Estimates for ideal, clean interfaces

We ran surrogate r2SCAN+rVV10 on Na3OCl(110)/potassium chloride (110) and found that its work of separation is 0.5 J/m².
We ran surrogate r2SCAN+rVV10 on yttrium dodecaboride (100)/YAg(100) and found that its work of separation is 4 J/m².
We ran surrogate r2SCAN+rVV10 on Nb3Pt(100)/lanthanum oxyorthosilicate (100) (remark: this method failed a lab check: work of separation) and found that its work of separation is 2 J/m².
We ran surrogate r2SCAN+rVV10 on PrMg2(111)/La2GeI2(0001) (remark: this method failed a lab check: work of separation) and found that its work of separation is 0.6 J/m².